Compound  Theory  Ec − EF at the interface [eV]
Os(0001)/AlF₃(011̄2) (rhombohedral trifluoride type)  ML-r2SCAN+rVV10 with HSE06 band edges  2.42
Ta(110) on YF3(001) (β-YF3 structure)  ML-r2SCAN+rVV10 with HSE06 band edges  3.51
Ag(001) on CaMoO4(112) (scheelite structure)  ML-r2SCAN+rVV10 with HSE06 band edges  0.63
Pt(001) on LaOBr(001) (matlockite structure)  ML-r2SCAN+rVV10 with HSE06 band edges  2.08
Ga(010)/BeAl₂O₄(100) (olivine type)  ML-r2SCAN+rVV10 with HSE06 band edges  4.61
Ti(0001)/LiGaO₂(010) (β-NaFeO2 type)  ML-r2SCAN+rVV10 with HSE06 band edges  0.74
Ag(001)/AlN(112̄0) (wurtzite type)  ML-r2SCAN+rVV10 with HSE06 band edges  2.97
Zr(0001)/In₂O₃(0001) (corundum structure)  ML-r2SCAN+rVV10 with HSE06 band edges  -0.65
Pd(111)/LiF(001) (rock salt type)  ML-r2SCAN+rVV10 with HSE06 band edges  6.60
Ni(001)/CdF₂(110) (fluorite type)  ML-r2SCAN+rVV10 with HSE06 band edges  0.55
Li(110)/Nb₂O₅(100) (B-type pentoxide type)  ML-r2SCAN+rVV10 with HSE06 band edges  0.26
Os(0001) on SiC(110) (zinc blende structure)  ML-r2SCAN+rVV10 with HSE06 band edges  0.76
Mo(110)/ZrO₂(1̄11) (baddeleyite structure)  ML-r2SCAN+rVV10 with HSE06 band edges  1.38
Pt₃Sn(111)/MgAl₂O₄(001) (spinel type)  ML-r2SCAN+rVV10 with HSE06 band edges  3.86
Al(001)/NaCl(110) (rock salt type)  ML-r2SCAN+rVV10 with HSE06 band edges  2.66
Fe(110) on Sr-ended SrHfO3(010) (orthorhombic perovskite structure)  ML-r2SCAN+rVV10 with HSE06 band edges  1.94
Au(111)/Nb₂O₅(111) (B-type pentoxide type)  ML-r2SCAN+rVV10 with HSE06 band edges  0.96
Pd(111) on LiNbO3(11−20) (lithium niobate structure)  ML-r2SCAN+rVV10 with HSE06 band edges  1.40
Pd(001)/Sn-terminated CaSnO₃(010) (orthorhombic perovskite type)  ML-r2SCAN+rVV10 with HSE06 band edges  1.91
RuAl(110) on CaWO4(001) (scheelite structure)  ML-r2SCAN+rVV10 with HSE06 band edges  1.35
Sn(100)/CaWO₄(001) (scheelite type)  ML-r2SCAN+rVV10 with HSE06 band edges  1.16
Nb(110)/GeO₂(0001) (quartz structure)  ML-r2SCAN+rVV10 with HSE06 band edges  0.78
CoAl(110)/SnO(001) (litharge type)  ML-r2SCAN+rVV10 with HSE06 band edges  -0.23
Os(0001)/NaCl(001) (rock salt type)  ML-r2SCAN+rVV10 with HSE06 band edges  3.31
Pd(111)/Sr₂TiO₄(001) (K2NiF4 type)  ML-r2SCAN+rVV10 with HSE06 band edges  1.48
Tl(0001)/BaO(110) (rock salt type)  ML-r2SCAN+rVV10 with HSE06 band edges  0.67
Cu₃Au(111)/YF₃(111) (β-YF3 type)  ML-r2SCAN+rVV10 with HSE06 band edges  4.40
CuPd(110)/MgO(110) (rock salt type)  ML-r2SCAN+rVV10 with HSE06 band edges  3.47
Os(0001)/SnO(001) (litharge type)  ML-r2SCAN+rVV10 with HSE06 band edges  -0.11
TiAl(101)/BeO(101̄0) (wurtzite type)  ML-r2SCAN+rVV10 with HSE06 band edges  4.84
Tl(0001)/YOF(0001) (rhombohedral oxyfluoride type)  ML-r2SCAN+rVV10 with HSE06 band edges  2.44
Au(001) on ThO2(110) (fluorite structure)  ML-r2SCAN+rVV10 with HSE06 band edges  4.01